Estimates for ideal, clean interfaces

With ML-r²SCAN+rVV10, we obtain for a film of P$\bar{3}$m1 Co$_{2}$AlSi$_{2}$(11$\bar{2}$0) on Fm$\bar{3}$m Pt(111) a separation work of 4.25 J m-2.

Calculations on Fm-3m RbH(100) on Fd-3m Si(100) with ML-r²SCAN+rVV10 yield a separation work of 0.76 J m-2.

Calculations on R3c ZnSnO3(11-20) on P-43m Cu3NbS4(110) with ML-r²SCAN+rVV10 yield a separation work of 1.01 J m-2.

Calculations on a film of Pm$\bar{3}$m YMg(100) on Im$\bar{3}$m Fe(110) with ML-r²SCAN+rVV10 yield a separation work of 3.16 J m-2.